# Estimates from a network trained on simulations (not simulated directly)

| compound | symmetry | system | functional | result |
|---|---|---|---|---|
| (001)-oriented La₂Re₂C₃ surface | C2/m, #12 | - | ML-PBEsol | work function 3.56 eV |
| (100)-oriented UH₁₂C₈O₆ surface | P1̄, #2 | from the bulk band edges | ML-HSE06 | ionization potential (IP) 7.48 eV |
| (311̄)-oriented Ti₁₀In₃Sb₃ surface | Cm, #8 | - | ML-LDA | work function 4.33 eV |
| BaAg₈As₄ | I4/m, #87 | - | ML-r2SCAN | ΔHf -0.17 eV atom⁻¹ |